ML-DFT (r2SCAN) gives Mg4Zr6Nb4Ga3C9 (No. 7) a G of 89 GPa.
ML-r2SCAN+rVV10 gives Cs2TlMnBr3Au3 (No. 139) a G of 8.9 GPa.